# Output of a DFT surrogate

Calculations on Si17.2Ta10.4Al4.9O67.6 glass with ML-r²SCAN+rVV10 (remark: a learned potential made the glass) yield a formation energy of -2.98 eV per atom.